BaBe3Sc2Nb2O12 [P4/nmm], neutral O vacancy, O-rich; ML-DFT (r2SCAN); formation energy 5.95 eV